Estimates from a network trained on simulations for real and hypothetical materials

| formula | space group | functional | mean sound speed [km/s] |
|---|---|---|---|
| LaHfFe3Pd6Au | I4mm, no. 107 | ML-r²SCAN | 2.23 |
| Y3RuMg3Ge2 | P-62m | ML-r²SCAN | 3.45 |
| Ba3NbIn2 | Pmc21, no. 26 | ML-r²SCAN | 1.61 |
| Hf3TiNb20C20 | Immm, no. 71 | ML-r²SCAN | 5.19 |